Machine-learning estimates, not calculations

NdHg(100) on LaCuOSe(100)
functional: surrogate r2SCAN+rVV10
remark: this method failed a lab check: work of separation
interfacial work of separation: 1.72 J/m^2

NdCd(110) on B6O(01-12)
functional: surrogate r2SCAN+rVV10
remark: this method failed a lab check: work of separation
interfacial work of separation: 2.9 J/m^2

ZrGe(001) on Pt2Si(112)
functional: surrogate r2SCAN+rVV10
interfacial work of separation: 2.65 J/m^2

SrMg(110) on Pb2ZrTiO6(110) [perovskite (100)]
functional: surrogate r2SCAN+rVV10
remark: this method failed a lab check: work of separation
interfacial work of separation: 1.48 J/m^2

P-3m1 Ta2C(10-10) on Fm-3m ZrO2(111)
functional: surrogate r2SCAN+rVV10
remark: this method failed a lab check: work of separation
interfacial work of separation: 2.37 J/m^2

SrMg2Sb2(0001) on CuAlS2(101)
functional: surrogate r2SCAN+rVV10
interfacial work of separation: 0.65 J/m^2

CoPt(101) on Cr(110)
functional: surrogate r2SCAN+rVV10
interfacial work of separation: 5.19 J/m^2

VIr3(111) on BaO(100)
functional: surrogate r2SCAN+rVV10
remark: this method failed a lab check: work of separation
interfacial work of separation: 1.32 J/m^2

Ir2P(100) on monoclinic MoO2(010)
functional: surrogate r2SCAN+rVV10
interfacial work of separation: 2.39 J/m^2

TiN(001)/zabuyelite-type Li2CO3(001)
functional: surrogate r2SCAN+rVV10
remark: this method failed a lab check: a work of adhesion's change between two substrates
interfacial work of separation: 0.54 J/m^2

I4/mcm Ta2B(211) on P4/mmm BaNb4O6(001)
functional: surrogate r2SCAN+rVV10
interfacial work of separation: 2.22 J/m^2

P(010) on MgAl2C2(0001)
functional: surrogate r2SCAN+rVV10
interfacial work of separation: 0.75 J/m^2

Ni2In3(0001) on Li2Te(111)
functional: surrogate r2SCAN+rVV10
remark: this method failed a lab check: work of separation
interfacial work of separation: 0.85 J/m^2

TaS2(0001) on Pt2Ge(11-21)
functional: surrogate r2SCAN+rVV10
interfacial work of separation: 1.13 J/m^2

LaMg2(110) on Cs2PbCl6(110)
functional: surrogate r2SCAN+rVV10
remark: this method failed a lab check: work of separation
interfacial work of separation: 2.56 J/m^2

BaHfN2(001) on CaO(100)
functional: surrogate r2SCAN+rVV10
interfacial work of separation: 0.59 J/m^2